According to ML-r2SCAN meta-GGA, BaGe2O5(112) (Cmce) has a NH3 adsorption energy using the regularized-restored SCAN (r²SCAN) functional of -1.21 eV.

According to ML-RPBE, the (001) surface of Pd7PtIn2Ga2 (Pmm2) has a CO adsorption energy (RPBE) of -0.95 eV.

According to ML-RPBE, Ag2KCl3(10-3) (C2) has a RPBE ΔE_ads(*C) of 4.80 eV.

According to ML-r2SCAN meta-GGA, orthorhombic VGdO3(010) has a ΔE_H* (r2SCAN) of -0.56 eV.

According to ML-RPBE, Cd2Cu3Pd2(010) (Cmcm) has a RPBE ΔE_ads(*C) of 4.08 eV.

According to ML-RPBE, the (21-31) surface of CsRbAu (P-62m) has a RPBE ΔE_ads(*N) of 1.40 eV.

According to ML-RPBE, Y8CAs3Te4(001) (Pnnm) has a RPBE ΔE_ads(*C) of 2.60 eV.

According to ML-BEEF-vdW, on RPBE's structures, SCoO3(110) (C2/m) has an E_ads(Cl) from BEEF-vdW of 0.16 eV.

According to ML-r2SCAN meta-GGA, AlZn2LiS4(121) (I-4) has a ΔE_H* (r2SCAN) of 0.84 eV.

According to ML-RPBE, the (31-1) surface of Ce2Gd2C3 (C2/m) has a RPBE ΔE_ads(*H) of -0.87 eV.

According to an ML model of the study of adsorption in HSE06 (starting from r²SCAN's structures), the (10-10) surface of Ti2InN (P63/mmc) has an adsorption energy E_ads of H at the HSE06 level of -0.57 eV.

At the ML-RPBE level, Pd3Mg2(100) (Immm) shows a RPBE ΔE_ads(*H) of -0.30 eV.

At the ML-RPBE level, GaAgPd2(110) (P4/mmm) shows a RPBE ΔE_ads(*O) of 1.36 eV.

According to ML-RPBE, Mo5Al8Se8S4(100) (Ama2) has a RPBE ΔE_ads(*H) of 0.32 eV.

According to an ML model of the study of adsorption in HSE06+D4 (starting from r²SCAN's structures), Mo7Ga2NiS18(001) (Cm) has an adsorption energy ΔE_F calculated with HSE06+D4 of 0.49 eV.

At the ML-RPBE level, the (010) surface of BaSrSnSe4 (Ama2) shows a CO adsorption energy (RPBE) of -0.24 eV.

According to ML-RPBE, V9Th6Hf3N19(11-1) (Cm) has a RPBE ΔE_ads(*H) of -0.71 eV.

According to ML-r2SCAN meta-GGA, CrWNi5C5(010) (Cm) has a ΔE_F* (r2SCAN) of -1.34 eV.

According to an ML model of the study of adsorption in HSE06+D4 (starting from r²SCAN's structures), PtZnO3(11-20) (R3c) has an energy of adsorption of OH from the D4-corrected HSE06 hybrid functional of 0.15 eV.

According to ML-r2SCAN meta-GGA, Zn2GeTe4(101) (I-42m) has a ΔE_H* (r2SCAN) of 0.56 eV.

At the ML-RPBE level, PtRhSm(11-21) (P-62m) shows a RPBE ΔE_ads(*H) of -0.69 eV.

According to ML-RPBE, Mn3Hf2Si4(100) (P21/c) has a CO adsorption energy (RPBE) of -1.39 eV.

According to ML-RPBE, Mo3HfB(010) (Pmn21) has a HCOO adsorption energy (RPBE) of -2.84 eV.

At the ML model of the study of adsorption in HSE06 (starting from r²SCAN's structures) level, the (11-20) surface of Mn4Zn9Ga3 (R3m) shows an adsorption energy E_ads of O at the HSE06 level of -0.35 eV.